Rough figures, taken from calculations and perturbed at random

| Formula | System | Theory | Transition level above valence band (-1/-2) [eV] |
|---|---|---|---|
| monoclinic HfO2 | nearest-neighbour pair of a vacant O site and Sr on the Hf sublattice | approximate HSE06 | 4.78 |